ML estimates for possibly hypothetical materials:

[ML-r2SCAN+rVV10 shifted to the HSE06 gap] Ga2Sn2Te5 (Pna21): birefringence at 589 nm = 0.6
[ML-r2SCAN+rVV10] Ir8K7CsSe36 (R3): gap slope with pressure = -38 meV/GPa
[ML-DFT-r2SCAN] GaSc6Ge2 (P-62m): interband ε2 (0.5 eV) = 24
[ML-DFT-r2SCAN] Ta2Ba4TeO12 (R3m): electron mass (along c) = 3 m_e
[ML-r2SCAN+U] Ta2CrO6 (P2_1/c): magnetisation = 0.00 T
[ML-r2SCAN+rVV10] ZrTeSe2 (I41/amd): magnetic moment = 0.00 μB/atom
[ML-r2SCAN+rVV10] Te3Ge4 (P-3m1): states at Fermi level = 0.06 per eV per atom
[ML-r2SCAN+rVV10] AgTbS2 (R-3m), at 300 K: median speed (heat carriers) = 2.3 km/s